ML-r²SCAN+U gives NbPdTaO6 (P42nm) an isochoric specific heat at 298 K of 0.364 J/(g K).

ML-DFT-r2SCAN predicts that Ga3RhO6 (Cm) (at 300 K) has a lattice thermal diffusivity of 5.5 mm²/s.

ML-r²SCAN+rVV10 predicts that hexagonal Ti3Al(10-10)/hexagonal Ti3AlC2(0001) has a contact potential of -1.00 eV.

ML-DFT-r2SCAN predicts that rutile-like CoC4N6 has an elastic constant (C44) of 12.8 GPa.

ML-DFT-r2SCAN gives AlAuIn4 (Pmmn) a hydrostatic bulk modulus of 60 GPa.

ML-r²SCAN+U predicts that LuMnO3 (Cmc21) has a Young's modulus of 202 GPa.

ML-DFT-r2SCAN gives Pd2GaAs (Pmn21) a resistivity times mean free path of 17.2 ×10⁻¹⁶ Ω m².

ML-OFR2 gives MnNiAg3Pt7 (P-3m1) a size of the spin polarisation at Fermi level of 0.5 %.